Neural-network predictions for real and hypothetical materials

crystal	functional	unrelaxed work of separation [J/m²]
1L-PtTe2/Ti(10-11)	ML-r2SCAN+rVV10	2.88
1L-Bi2Se3/Tl(0001)	ML-r2SCAN+rVV10	0.52
1L-SnSe2/ZrN(100)	ML-r2SCAN+rVV10	2.42
1L-BiOBr/Cd(0001)	ML-r2SCAN+rVV10	0.33
1L-SnO/IrO2(110)	ML-r2SCAN+rVV10	2.11
monolayer Sb2Te3 on HfN(100)	ML-r2SCAN+rVV10	1.57
monolayer arsenene on Y(10-10)	ML-r2SCAN+rVV10	5.05
monolayer ZrS3 on PtTe2	ML-r2SCAN+rVV10	0.30
1L-MoS2/ZrSiSe	ML-r2SCAN+rVV10	0.29
monolayer ZrS3 on 1T-TaS2	ML-r2SCAN+rVV10	0.28
1L-GeS/As(0001)	ML-r2SCAN+rVV10	0.32
monolayer PtTe2 on Sb(01-12)	ML-r2SCAN+rVV10	0.41
monolayer InSe on Zn(0001)	ML-r2SCAN+rVV10	0.35
1L-MoSSe (S side down)/CoSi2(111)	ML-r2SCAN+rVV10	0.41
monolayer PtSe2 on Os(10-10)	ML-r2SCAN+rVV10	2.44
1L-ZrSe3/Fe(100)	ML-r2SCAN+rVV10	3.04
1L-antimonene/Sn(101)	ML-r2SCAN+rVV10	0.44
1L-SnS/TaN(100)	ML-r2SCAN+rVV10	2.64
1L-HfSe2/CoSi2(110)	ML-r2SCAN+rVV10	0.56
1L-MoSi2N4/TiS2	ML-r2SCAN+rVV10	0.29
1L-MoSSe (S side down)/Y(0001)	ML-r2SCAN+rVV10	2.52
1L-phosphorene/Sc(10-10)	ML-r2SCAN+rVV10	5.65
1L-GaTe/NbSe2	ML-r2SCAN+rVV10	0.26
monolayer BiOBr on AuIn2(111)	ML-r2SCAN+rVV10	0.28